These notes report only estimates from a machine-learned model of what the named methods would give, not calculations or measurements. Some random noise has been added.

We consider the Mg(0001)/MgO(001) (rock salt structure) boundary decorated with an amount of C equivalent to 1.44 ML (remark: not checked against measurements), for which the estimated r2SCAN relaxed separation work is 0.0 J/m².
The value we adopt for the estimated r2SCAN work of adhesion (energy per area to part the interface into relaxed surfaces, leaving the impurity where the energy is lower) of Cu(111) on tugarinovite-type MoO2(100) with 2.4 atoms/nm² of B between them (remark: not checked against measurements) is about 1.0 J/m².
The predicted interfacial work of separation (both surfaces relaxed, impurity retained by the one that binds it more strongly) for the Mo(110)/Mo-ended cubic perovskite-type SrMoO3(001) junction incorporating 4.8 atoms of C per square nanometre (remark: this method has passed no lab check, and failed one on pairs that react), using estimated r2SCAN+rVV10, is 2.4 J/m2.
The table lists the estimated r2SCAN relaxed work of separation for baddeleyite-type ZrO2(-111) covered first with 12.8 atoms/nm² of F and then with Ag(111) (remark: not checked against measurements) as 0.77 J/m².
The estimated r2SCAN result for the work of adhesion (energy per area to part the interface into relaxed surfaces, leaving the impurity where the energy is lower) of the Cr(110)/rock salt-type TaN(110) boundary decorated with F at a dose of 6.1e14 cm^-2 (remark: not checked against measurements) is about 1.20 J/m2.
Estimated r2SCAN+rVV10 | the Ag(001)/rutile-type MgF2(110) interface with S at a coverage of 0.83 ML (remark: this method failed a lab check: a work of adhesion's change between two substrates) | film-substrate work of separation (including relaxation, with the impurity remaining on the surface where it is more stable) | 0.33 J/m2
The film-substrate work of separation (including relaxation, with the impurity remaining on the surface where it is more stable) obtained with estimated r2SCAN+rVV10 for baddeleyite-type ZrO2(001) covered first with 1 ML of Si and then with Fe(110) (remark: this method failed a lab check: a work of adhesion's change between two substrates) is 1.4 J/m2.
Next is a film of Al(111) on CrB-type VB(101) with 4.4 atoms of Cl per square nanometre at the interface (remark: not checked against measurements), where estimated r2SCAN puts the relaxed work of separation at 1.06 J/m2.
The value we adopt for the estimated r2SCAN+rVV10 work of separation (relaxed separated slabs minus the joined interface, per unit area, with the impurity on its preferred side) of Pd(001) on B-ended CuAl2-type Mo2B(001) with 8.2e14 atoms/cm² of B where the two meet (remark: this method has passed no lab check, and failed one on pairs that react) is about 2.8 J/m2.
Using estimated r2SCAN+rVV10, we find that the relaxed work of separation for an interface holding H impurities at 9.1e14 cm⁻² between TiN(001) and fluorite-type ThO2(110) (remark: this method failed a lab check: a work of adhesion's change between two substrates) is about 1.2 J/m².
As for a layer of Ag(001) on a substrate of Mo2C(111) (ζ-Fe2N structure) with O at an areal density of 9.2 nm^-2 sandwiched between them (remark: not checked against measurements), the relaxed separation energy per unit area with estimated r2SCAN comes out at about 0.4 J/m2.
Based on estimated r2SCAN, the interfacial work of separation for Ru(0001) on IrSi(011) (MnP structure) with an amount of S equivalent to 0.38 ML trapped beneath the film (remark: not checked against measurements) is estimated at 0.88 J/m2.
Entry for Pt(111) on B-ended rhenium diboride-type ReB2(0001) with Ti at 13.8 atoms per nm² where the two meet (remark: this method has passed no lab check, and failed one on pairs that react): estimated r2SCAN+rVV10 relaxed interfacial work of separation = about 7.07 J/m2.
Based on estimated r2SCAN, the relaxed film-substrate work of separation for the interface between Ir(001) and Pd2Si(10-11) (Fe2P structure) containing 9.4 atoms/nm² of Si (remark: not checked against measurements) is estimated at about 1.94 J/m².
Estimated r2SCAN | the Pt(001)/IrO2(100) (rutile structure) junction incorporating 4.7 atoms of C per square nanometre (remark: not checked against measurements) | work of separation after relaxation | 1.7 J/m²
